Machine-learning estimates for known or invented materials.

1. rhombohedral InSe(0001) covered by hexagonal GdInO3(11-20): ML-r2SCAN+rVV10 with HSE06 band edges (remark: 4f levels left out) VBO (GdInO3 relative to InSe) -0.71 eV
2. rhombohedral ScCl3(0001) covered by hexagonal MoTe2(0001): ML-r2SCAN+rVV10 with HSE06 band edges VBO (MoTe2 relative to ScCl3) 3.78 eV
3. cubic InP(111)B covered by tetragonal Ag2BaGeS4(100): ML-r2SCAN+rVV10 with HSE06 band edges VBO (Ag2BaGeS4 relative to InP) 0.28 eV
4. orthorhombic BaZnOS(110) covered by cubic CsBr(110): ML-r2SCAN+rVV10 with HSE06 band edges VBO (CsBr relative to BaZnOS) -1.94 eV